Machine-learning estimates, not calculations

We ran surrogate r²SCAN+rVV10 on cubic NbIr$_{3}$(111) covered by hexagonal SrAg$_{5}$(11$\bar{2}$1) and found that its work of separation per unit area is 2.81 J/m2.
When cubic KTaO$_{3}$(110) covered by trigonal Ta$_{2}$C(01$\bar{1}$1) is calculated with surrogate r²SCAN+rVV10 (remark: this method failed a lab check: work of separation), the work of separation per unit area is 2.04 J/m2.
When Imma Zn2SnO4(010) [spinel (110)] on R-3m RbTmS2(10-14) is calculated with surrogate r²SCAN+rVV10, the work of separation per unit area is 1.43 J/m2.
We ran surrogate r²SCAN+rVV10 on Ce(111) on C(110) (diamond structure) (remark: this method failed its lab check) and found that its interface separation energy is 4.46 J/m2.
When cubic GaAs(100) covered by cubic Ag(110) is calculated with surrogate r²SCAN+rVV10 (remark: this method failed a lab check: work of separation), the work of separation per unit area is 1.43 J/m2.
When rhombohedral Ba$_{3}$W$_{2}$O$_{9}$(11$\bar{2}$0) covered by rhombohedral Ti$_{2}$O$_{3}$(11$\bar{2}$0) is calculated with surrogate r²SCAN+rVV10 (remark: this method failed a lab check: work of separation), the work of separation per unit area is 1.03 J/m2.
We ran surrogate r²SCAN+rVV10 on hexagonal HfB$_{2}$(0001) covered by cubic CuS$_{2}$(110) and found that its work of separation per unit area is 4.87 J/m2.
We ran surrogate r²SCAN+rVV10 on cubic TiRu(111) covered by cubic HoRh(111) and found that its work of separation per unit area is 4.05 J/m2.
We ran surrogate r²SCAN+rVV10 on Cmcm YGe3(010) on P-3m1 NiTe2(0001) and found that its work of separation per unit area is 1.79 J/m2.
When C2/m SrBi2O4(100) on Fdd2 Ag2O3(010) is calculated with surrogate r²SCAN+rVV10, the work of separation per unit area is 1.01 J/m2.
When monoclinic TiO(201) covered by cubic ScPt$_{3}$(110) is calculated with surrogate r²SCAN+rVV10, the work of separation per unit area is 3.73 J/m2.
When cubic BaF$_{2}$(111) covered by cubic LaCd(111) is calculated with surrogate r²SCAN+rVV10 (remark: this method failed a lab check: work of separation), the work of separation per unit area is 0.65 J/m2.
We ran surrogate r²SCAN+rVV10 on Ag(111) on top of spinel-structured ZnAl$_{2}$O$_{4}$(001) (remark: this method failed a lab check: a work of adhesion's change between two substrates) and found that its interface separation energy is 0.72 J/m2.
We ran surrogate r²SCAN+rVV10 on monoclinic CuAl(11$\bar{2}$) covered by cubic Mo(110) and found that its work of separation per unit area is 4.08 J/m2.
We ran surrogate r²SCAN+rVV10 on rhombohedral YOF(0001) covered by hexagonal Ru$_{7}$B$_{3}$(0001) (remark: this method failed a lab check: work of separation) and found that its work of separation per unit area is 1.01 J/m2.
We ran surrogate r²SCAN+rVV10 on orthorhombic BaSiN$_{2}$(010) covered by hexagonal V$_{2}$AlC(0001) (remark: this method failed a lab check: work of separation) and found that its work of separation per unit area is 0.73 J/m2.